ML estimates for real and hypothetical materials (not first-principles results)

Task: estimate the ML-r²SCAN result for CuBSe2 (I-42d, no. 122).
Answer: r2SCAN high-frequency relative permittivity 8.9

Q: What does ML-HSE06 give for scotlandite (PbSO3)?
A: The ε∞ is 3.99.

Task: estimate the ML-r2SCAN+U+rVV10 and HSE06 result for CrOBr (Pmmn, no. 59).
Answer: ε∞ 4.50

Task: estimate the ML-r²SCAN result for RbZnGaSb2O8 (P4_2/m, no. 84).
Answer: ε∞ 3.58

Task: estimate the ML-r²SCAN result for Ca4As2O (I4/mmm, no. 139).
Answer: ε∞ 6.91

Task: estimate the ML-r2SCAN and r2SCAN+rVV10 result for Cs3Dy3SiSe8 (P1, no. 1).
Answer: ε∞ 4.85

Q: What does ML-r²SCAN give for Sr3SiO5 (I4/mcm, no. 140)?
A: The r2SCAN high-frequency relative permittivity is 3.25.

Task: estimate the ML-r²SCAN result for Te3PS4 (P3_2, no. 145).
Answer: r2SCAN high-frequency relative permittivity 8.4

Q: What does ML-HSE06 give for TlLaTe2 (R-3m, no. 166)?
A: The ε∞ is 8.3.

Task: estimate the ML-r2SCAN and r2SCAN+rVV10 result for KDySiS4 (P2_12_12_1, no. 19).
Answer: ε∞ 4.40

Task: estimate the ML-HSE06 result for Fe2Ga2S5 (P6_3/mmc, no. 194).
Answer: ε∞ 6.28

Q: What does ML-r²SCAN give for Y8MnAl7O24 (P-1, no. 2)?
A: The r2SCAN high-frequency relative permittivity is 4.05.

Task: estimate the ML-HSE06 result for YCrO3 (R-3c, no. 167).
Answer: ε∞ 4.67

Q: What does ML-HSE06 give for Cs2SeSF4 (Cmcm)?
A: The ε∞ is 2.56.

Task: estimate the ML-r²SCAN result for LiB2N2H11 (P21/c).
Answer: r2SCAN high-frequency relative permittivity 2.35

Q: What does ML-HSE06 give for Sm2Al2Te8S11O11 (P21/m)?
A: The ε∞ is 5.75.